Surrogate-model predictions for known or invented materials

At the ML-r²SCAN level, Rb3Mg2CdSb3S9 [P1] shows a Froehlich coupling parameter of the electron polaron of 2.63.
At the ML-r²SCAN level, HoBiO3 [R3c, No. 161] shows a Froehlich coupling parameter of the electron polaron of 2.33.